Estimated by a model fitted to DFT

WS2 (P63/mmc), +4 state of Mo in interstitial configuration, bulk 2H
functional: estimated r2SCAN
diffusion barrier: 1.38 eV

cubic Sc2O3, complex formed by a silicon-on-scandium substitution and a vanadium interstitial defect
functional: surrogate HSE06
remark: shallow levels aren't counted
(3+/2+) triple donor level above the valence band: 3.12 eV

ferroelectric orthorhombic HfO2, single O interstitial and one W atom in place of a host Hf atom side by side
functional: ML-HSE06
remark: shallow levels aren't counted
(-3/-5) level measured from the valence band maximum: 5.3 eV

Al2O3 (C2/m), Sr_Al + V_Al complex [-4], θ-phase
functional: ML-predicted r2SCAN
migration barrier: 2.99 eV

β-Ga2O3 (C2/m), C-on-O substitution adjacent to one N atom in an interstitial position
functional: ML-HSE06
complex binding energy for total charge -1: 1.28 eV

wurtzite GaN, single Cl atom replacing N and interstitial Be on neighbouring sites
functional: ML-estimated HSE06
binding energy (positive if they attract) (between neutral defects): 0.58 eV

3C-gallium phosphide, defect pair of a La dopant on a Ga site and vanadium in an interstitial position
functional: surrogate HSE06
remark: shallow levels aren't counted
transition level above valence band (+1/0): 1.72 eV

HfZrO4 (Pc), nearest-neighbor pair of Zn in place of one Hf atom and Mg at a Hf site, an ordered alloy
functional: ML-HSE06
remark: shallow levels aren't counted
transition level above valence band (-1/-2): 1.37 eV